ML-r2SCAN+rVV10 predicts that 1L-α-In2Se3 (octahedral In down)/Cu(100) has an ideal work of separation (unrelaxed) of 1.58 J/m².
ML-r2SCAN+rVV10 gives 1L-Bi2Se3/CoSi2(111) an ideal work of separation (unrelaxed) of 0.40 J/m².